Estimates from a network trained on simulations for materials that may not exist

β-Al₁.₂₅In₀.₅Ga₀.₂₅O₃/β-Ga₂O₃ heterojunction, coherently strained to (010)-oriented β-Al₀.₇₅In₀.₅Ga₀.₇₅O₃; an ML model of a dielectric-dependent hybrid+SOC (remark: this method failed a lab check); electron barrier from the first layer into the second: -0.46 eV
BiGaO₃/Ba₀.₅Sr₀.₅Zr₀.₂₅Ti₀.₇₅O₃ heterojunction, coherently strained to (001)-oriented Ba₀.₅Sr₀.₅TiO₃; an ML model of a dielectric-dependent hybrid+SOC (remark: this method failed a lab check); electron barrier from the first layer into the second: -0.37 eV
LaSc₀.₂₅Ga₀.₇₅O₃/YScO₃ heterojunction, coherently strained to (001)-oriented SrTiO₃; an ML model of a dielectric-dependent hybrid+SOC (remark: this method failed a lab check); electron barrier from the first layer into the second: 0.33 eV
Ba₀.₅Sr₀.₅Sn₀.₅Ti₀.₅O₃/La₀.₅Y₀.₅Al₀.₂₅Sc₀.₇₅O₃ heterojunction, coherently strained to (001)-oriented LaScO₃; an ML model of a dielectric-dependent hybrid+SOC (remark: this method failed a lab check); electron barrier from the first layer into the second: 1.56 eV